ScIn2Br5 (C2/c) by ML-r2SCAN+rVV10 => estimated electronic band gap 2.09 eV
Si(SO4)2 (C2/m) by ML-DFT-r2SCAN => formation energy from the elements -1.58 eV atom⁻¹
Ti9Si7 (I-42m) by ML-DFT-r2SCAN => estimated electronic band gap 0.00 eV
TbZrSc2Co5B3 (I4/mmm) by ML-DFT-r2SCAN => unscreened plasma frequency 2.95 eV
La2GaN3 (C2/c), La_Ga center by ML-DFT-HSE06 (remark: further charges may be stable) => (+1/0) level relative to the valence band maximum 0.53 eV
BaPrYCuO5 (P-1) by ML-r2SCAN+rVV10 => bulk modulus B0 129 GPa
NH4RuO2 (P2_1/c), (100) face, from the bulk band edges by ML-r2SCAN+rVV10 => E_vac − E_VBM 3.56 eV
AlGe3N5 (P6_3/m) by ML-DFT-r2SCAN => estimated electronic band gap 2.41 eV